{"compound": "SrPtO3", "space_group": "Pnma, #62", "system": "(010) facet", "method": "an ML model of the study of adsorption in HSE06 (starting from r2SCAN's structures)", "DFT-HSE06 adsorption energy of atomic chlorine [eV]": -0.57}
{"compound": "Ru2Bi", "space_group": "Fm-3m, #225", "system": "(110) facet", "method": "ML-r2SCAN", "E_vac − EF [eV]": 4.23}
{"compound": "V8In9Cu4C3", "space_group": "P2_13, #198", "system": "(100) facet", "method": "ML-r2SCAN", "surface formation energy [J m-2]": 1.03}
{"compound": "osmium diboride/4H-SiC (0001) interface", "method": "ML-r2SCAN with HSE06 band edges", "remark": "this method failed a lab check", "electron injection barrier [eV]": 1.68}
{"compound": "GeS", "space_group": "P3m1, #156", "method": "ML-HSE06", "predicted band gap [eV]": 1.12}
{"compound": "non-crystalline Zn0.55W0.22Ge0.12Ca0.11O1.56", "method": "ML-r2SCAN with HSE06's shift", "remark": "a learned potential made the glass; this method failed a lab check", "predicted Eg (Tauc) [eV]": 4.01}
{"compound": "KGdSiSe4", "space_group": "P21", "system": "(11-1) surface", "method": "ML-r2SCAN+rVV10", "IP [eV]": 5.15}
{"compound": "orthorhombic copper monotelluride (001) deposited on α-Zn2SiO4 (21-31)", "method": "ML-r2SCAN+rVV10 with HSE06 band edges", "remark": "this method failed a lab check", "electron injection barrier [eV]": 2.47}
{"compound": "ScPSe3", "space_group": "C2/m, #12", "method": "ML-r2SCAN+rVV10", "bulk modulus B [GPa]": 27.6}
{"compound": "tungsten (110)–lanthanum phosphate (010) interface", "method": "ML-r2SCAN+rVV10", "remark": "this method failed a lab check", "interfacial work of separation [J m-2]": 0.87}
{"compound": "Al3CrO6", "space_group": "R32, #155", "method": "ML-r2SCAN+U", "effective mass of electrons [m₀]": 7.7}
{"compound": "ZnGaAlTiN4", "space_group": "Cm, #8", "method": "ML-evGW0", "predicted band gap [eV]": 4.22}